Machine-learning estimates, not calculations

BAs in F-43m, migration of interstitial Br, zinc-blende, charge +3 / ML-predicted HSE06 / diffusion barrier: 2.36 eV
zinc-blende AlAs, interstitial Sn atoms in charge state +2 / estimated r2SCAN / migration barrier: 1.4 eV
germanium, Te_Ge + V_Ge complex carrying total charge +2 / surrogate r2SCAN / diffusion barrier: 1.26 eV
Al2O3, Cd(Al) diffusing via V(Al) carrying total charge -4, corundum / ML-r2SCAN / migration barrier: 2.47 eV
monoclinic ZrO2, vacancy-mediated C_O (V_O partner) in the -2 charge state / estimated r2SCAN / activation energy for migration: 2.95 eV
4H-SiC, In_C bound to a nearest-neighbour C vacancy, q = -1 / ML-estimated r2SCAN / migration barrier: 5.39 eV
ZnSe, diffusing Ti interstitials in charge state +1, zinc-blende / estimated HSE06 / diffusion barrier: 1.31 eV
HfZrO4 in Pc, Ba migration by the interstitial mechanism, ordered ferroelectric, charge +2 / ML-estimated HSE06 / migration barrier: 1.88 eV
fcc Pt, Re_Pt–V_Pt complex / ML-r2SCAN / rate-limiting migration barrier: 1.67 eV
La2O3, Se substituting O and migrating via a O vacancy, q = +2, hexagonal / ML-estimated r2SCAN / kinetic barrier to long-range diffusion: 1.16 eV
SnO2 in P42/mnm, migration of interstitial Ge, rutile, charge +4 / surrogate r2SCAN / diffusion barrier: 0.71 eV
zinc-blende GaP, interstitial W atom with charge +3 / estimated HSE06 / migration barrier: 1.9 eV